ML estimates for known or invented materials (not simulated directly).

Calculations on the (100) surface of Th6V3Ir3O7 (P4mm) with ML-r²SCAN yield a specific surface energy of 1.46 J/m2.

Calculations on amorphous Al2O3 with a Ni3Cr overlayer with ML-r²SCAN (remark: a learned potential made the glass; this method failed a lab check) yield an effective work function of the metal on the dielectric of 4.42 eV.

Calculations on Ba2CrMnO6 (Fm-3m) with ML-r²SCAN (remark: without LO-TO splitting) yield a highest-frequency Γ mode without LO–TO splitting of 657 1/cm.

Calculations on Ca3MoN4 (Pmn21) with ML-r²SCAN yield a high-frequency dielectric constant ε∞ (r2SCAN) of 4.93.